CoAl(110) on KCl(001) (rock salt structure) / ML-r2SCAN+rVV10 (remark: this method failed a lab check) / work of separation W_sep 0.3 J m⁻²
W(110)–zircon-structured YVO4(100) interface / ML-r2SCAN+rVV10 (remark: this method failed a lab check) / work of separation W_sep 1.4 J m⁻²
Pd(001)–TiSi2(010) (C54 type) interface / ML-r2SCAN+rVV10 (remark: this method failed a lab check) / work of separation W_sep 4.5 J m⁻²
Mg(0001)–X2 oxyorthosilicate-structured Y2SiO5(001) interface / ML-r2SCAN+rVV10 (remark: this method failed a lab check) / work of separation W_sep 0.9 J m⁻²
Fe(110)–rock salt-structured ZrC(110) interface / ML-r2SCAN+rVV10 (remark: this method failed a lab check) / work of separation W_sep 4.4 J m⁻²
CuPd(110)–aluminium diboride-structured MgB2(10−11) interface / ML-r2SCAN+rVV10 (remark: this method failed a lab check) / work of separation W_sep 3.3 J m⁻²
Zn(0001)–orthorhombic perovskite-structured CaTiO3(100) interface / ML-r2SCAN+rVV10 (remark: this method failed a lab check) / work of separation W_sep 0.6 J m⁻²
In(101)–N-terminated antiperovskite-structured Ti3AlN(001) interface / ML-r2SCAN+rVV10 (remark: this method failed a lab check) / work of separation W_sep 1.6 J m⁻²
W(110)–FeB-structured TiSi(110) interface / ML-r2SCAN+rVV10 (remark: this method failed a lab check) / work of separation W_sep 4.1 J m⁻²
Ca(111)–N-terminated ε-Fe2N-structured Ta2N(−12−11) interface / ML-r2SCAN+rVV10 (remark: this method failed a lab check) / work of separation W_sep 2.1 J m⁻²
Na(110)–orthorhombic perovskite-structured YAlO3(001) interface / ML-r2SCAN+rVV10 (remark: this method failed a lab check) / work of separation W_sep 0.7 J m⁻²
CuAu(101)–rock salt-structured MgO(001) interface / ML-r2SCAN+rVV10 (remark: this method failed a lab check) / work of separation W_sep 0.7 J m⁻²
Os(0001)–M′-fergusonite-structured YTaO4(−111) interface / ML-r2SCAN+rVV10 (remark: this method failed a lab check) / work of separation W_sep 1.3 J m⁻²
Fe(110)–K-terminated cubic perovskite-structured KMgF3(001) interface / ML-r2SCAN+rVV10 (remark: this method failed a lab check) / work of separation W_sep 0.3 J m⁻²
Hf(0001) on IrO2(101) (rutile structure) / ML-r2SCAN+rVV10 (remark: this method failed a lab check) / work of separation W_sep 6.1 J m⁻²
Ru(0001)–zinc blende-structured BP(110) interface / ML-r2SCAN+rVV10 (remark: this method failed a lab check) / work of separation W_sep 3.5 J m⁻²
RuAl(110)–orthorhombic perovskite-structured LaInO3(100) interface / ML-r2SCAN+rVV10 (remark: this method failed a lab check) / work of separation W_sep 2.0 J m⁻²
Zr(0001)–MnP-structured NiGe(111) interface / ML-r2SCAN+rVV10 (remark: this method failed a lab check) / work of separation W_sep 3.8 J m⁻²
Pt3Sn(111)–ZrO2(−111) (baddeleyite type) interface / ML-r2SCAN+rVV10 (remark: this method failed a lab check) / work of separation W_sep 1.0 J m⁻²
La(111) on ScB2(10−11) (aluminium diboride structure) / ML-r2SCAN+rVV10 (remark: this method failed a lab check) / work of separation W_sep 2.5 J m⁻²
Zn(0001)–Sr-terminated orthorhombic perovskite-structured SrHfO3(101) interface / ML-r2SCAN+rVV10 (remark: this method failed a lab check) / work of separation W_sep 0.9 J m⁻²
In(101)–anti-rutile-structured Ti2N(111) interface / ML-r2SCAN+rVV10 (remark: this method failed a lab check) / work of separation W_sep 1.8 J m⁻²
Au(111)–anti-rutile-structured Ti2N(111) interface / ML-r2SCAN+rVV10 (remark: this method failed a lab check) / work of separation W_sep 2.7 J m⁻²
K(110)–Ga2O3(0001) (corundum type) interface / ML-r2SCAN+rVV10 (remark: this method failed a lab check) / work of separation W_sep 1.2 J m⁻²